Compound  Space group  Functional  Predicted band gap [eV]
rubidium cadmium chloride (RbCdCl3)  Pnma  ML-r²SCAN+rVV10  4.18
Ca3Ni2Si4  C2/m  ML-DFT (r2SCAN)  0.00
Ba7LaZn10Si14Ni7  P-42m  ML-DFT (r2SCAN)  0.00
Al(NO3)3  P-3c1  ML-DFT (r2SCAN)  3.59